Estimates for ideal, clean interfaces

ML-predicted r2SCAN+rVV10 gives Cmcm ZrSi2(010) covered by C2/m NbSb2(20-1) a work of separation of 2.5 J/m².